Rough figures, taken from calculations and perturbed at random.

System: W(i) migration in wurtzite GaN (P63mc, q = +3, unpaired electrons: 1); functional: approximate DFT (r2SCAN); E_mig within the (0 0 1) plane: 0.88 eV.
With approximate r2SCAN+rVV10 with HSE06 band edges, the conduction band discontinuity ΔE_c (positive if higher in ZrNI) for a ZrNI/BiTeI van der Waals heterostructure is 0.60 eV.
The predicted n-type barrier height for P6/mmm ZrB2(0001) on Fm-3m CeO2(111) (remark: this method failed a lab check: a barrier's change between two metals on one substrate), using approximate r2SCAN+rVV10 with HSE06 band edges, is 0.59 eV.
Approximate DFT (r2SCAN) | the Ag(Ga) alloy at 900 K | Gibbs free energy of grain boundary segregation | about 0.01 eV
With the approximate DFT (r2SCAN) functional, the rigid work of separation for largely disordered Be3W on amorphous ZrO2 (remark: a learned potential made the glass) works out to about 3.1 J m⁻².
The approximate hybrid DFT (HSE06) value of the shift in band alignment of In0.5Ga0.5As with respect to InP for N substituting for As or P at the In0.5Ga0.5As/InP(001) interface (1.43×10¹⁴ per cm²) is 0.0 eV.
System: a complex of a substitutional Ta impurity at the Zr site and a substitutional Sc impurity at the Zr site in monoclinic ZrO2 (P21/c); functional: approximate PBE0; (1+/0) charge transition level above the VBM: about 0.45 eV.
According to approximate r2SCAN (Ansatz, mesh ang: 32), the average segregation energy per defect for Co Σ5(100) twist GB + F_i (site 3) + N_Co (loose site) + B_Co (tight site) equals about -1.3 eV.
With approximate DFT (r2SCAN), the upper bound on the 3D migration barrier for Se-vacancy-assisted migration of Se-site S in bulk 2H-WSe2 (P63/mmc, q = 0) is 5.82 eV.
The approximate HSE06+SOC value of the change in electron Schottky barrier height for Sb substituting for Si in plane 2 (site 2, 4 Si neighbors) at the a-Ti0.33Si0.67/Si interface, sample 4 is about -0.3 eV.
Density functional theory with approximate HSE06+SOC puts the valence band discontinuity ΔE_v (positive if higher in Si0.34375Ge0.65625) for the SiGe (Ge fraction 0.65625)/SiSn (Sn fraction 0.125) heterojunction on a (001) Si0.75Ge0.25 substrate at about 0.2 eV.
With approximate hybrid DFT (HSE06), the binding energy for neutral defects (energy released on pairing) for a complex of a substitutional Al impurity at the Hf site and a substitutional Al impurity at the Hf site in monoclinic HfO2 (P21/c) is about 1.45 eV.
According to approximate r2SCAN+rVV10 with HSE06 band edges, the valence band discontinuity ΔE_v (positive if higher in AlP) for AlP(100) (F-43m) on a PbZrO3(001) (Pbam) substrate equals -0.17 eV.
Property: (2+/0) charge transition level above the VBM; system: a complex of a substitutional Sn impurity at the Ga site and a substitutional Si impurity at the Ga site in InGaZnO4 (P2/m, an ordered alloy) (remark: at or just beyond a band edge in HSE06); approximate DFT (r2SCAN) value: about 1.80 eV.
This section concerns Rh Σ11(113) with P_i at GB site 1, whose average segregation energy per defect in approximate r2SCAN (Ansatz, on a learned potential's structure, coarse mesh) is about -1.10 eV.
Result for F on O's site next to a vacancy of O in Si2N2O (Cmc21) (remark: at or just beyond a band edge in HSE06), approximate PBE0 level, (2-/3-) charge transition level above the VBM: about 7.39 eV.
The approximate hybrid DFT (HSE06) result for the metastable (2-/3-) charge transition level above the VBM of a complex of a missing Si atom and a substitutional P impurity at the Si site in ZrSiO4 (I41/amd) (remark: P_Si–v_Si can rearrange into a lower defect) is about 3.0 eV.
Evaluating the E_rel (substitutional, Si atomic layer 2, main interface site = 0) for Al replacing Ge or Si at the interface between Si0.75Ge0.25 and the Si(001) substrate (1.69×10¹⁴ per cm²) (remark: the alloy is an ordered stand-in) with approximate DFT (r2SCAN) gives 0.2 eV.
